According to ML-DFT-HSE06, BaCu4MnO(ReO4)4 (space group #90) has an electronic polarizability volume of 52 Å³ per formula unit.
At the ML-r²SCAN+U and HSE06 level, LiTa(PO4)(OH) (space group #2) shows an electronic polarizability volume of 10 Å³ per formula unit.
According to ML-DFT-r2SCAN, GdAgSe2 (space group #113) has an electronic polarizability volume of 17 Å³ per formula unit.
According to ML-DFT-r2SCAN, K3LiSO5 (space group P-1) has an electronic polarizability volume of 11 Å³ per formula unit.
At the ML-r²SCAN+rVV10 and HSE06 level, LiPbOF3 (space group #71) shows an electronic polarizability volume of 7 Å³ per formula unit.
According to ML-DFT-HSE06, ThSiS4 (space group #122) has an electronic polarizability volume of 20 Å³ per formula unit.
According to ML-DFT-r2SCAN, KRb2Er2InO6 (space group #7) has an electronic polarizability volume of 21 Å³ per formula unit.
At the ML-DFT-HSE06 level, CoAs2Se3S (space group #5) shows an electronic polarizability volume of 28 Å³ per formula unit.
According to ML-DFT-r2SCAN, Lu2CuPO4 (space group P1) has an electronic polarizability volume of 15 Å³ per formula unit.
At the ML-DFT-HSE06 level, Tl2TiSe3 (space group P21/m) shows an electronic polarizability volume of 29 Å³ per formula unit.
At the ML-r²SCAN and r²SCAN+rVV10 level, Ra2CaAs2 (space group #36) shows an electronic polarizability volume of 30 Å³ per formula unit.
According to ML-DFT-HSE06, Ba2Mn2SnO8 (space group #1) has an electronic polarizability volume of 23 Å³ per formula unit.
According to ML-DFT-HSE06, AgBaN (space group #187) has an electronic polarizability volume of 11 Å³ per formula unit.
At the ML-PBEsol+U level, AlVWO6 (space group #102) shows an electronic polarizability volume of 14 Å³ per formula unit.
According to ML-DFT-HSE06, Sr4Te3O (space group P2/c) has an electronic polarizability volume of 36 Å³ per formula unit.
According to ML-DFT-HSE06, Cs3Li2CuTe3 (space group #2) has an electronic polarizability volume of 40 Å³ per formula unit.
According to ML-DFT-HSE06, YBi2O4I (space group #123) has an electronic polarizability volume of 22 Å³ per formula unit.
According to ML-DFT-HSE06, Ca4V2O9 (space group #11) has an electronic polarizability volume of 22 Å³ per formula unit.
According to ML-r²SCAN+U, Lu2ZrSi3GeO13 (space group C2/m) has an electronic polarizability volume of 25 Å³ per formula unit.
At the ML-DFT-r2SCAN level, Mg2ZnBN3 (space group C2/c) shows an electronic polarizability volume of 11 Å³ per formula unit.
At the ML-DFT-HSE06 level, KIn3(SeO4)2(OH)6 (space group #166) shows an electronic polarizability volume of 27 Å³ per formula unit.
At the ML-r²SCAN and r²SCAN+rVV10 level, SrMgTe2 (space group #166) shows an electronic polarizability volume of 19 Å³ per formula unit.
According to ML-DFT-HSE06, Al7O9N (space group #12) has an electronic polarizability volume of 15 Å³ per formula unit.
At the ML-DFT-HSE06 level, BaAl2Zr2O8 (space group #147) shows an electronic polarizability volume of 19 Å³ per formula unit.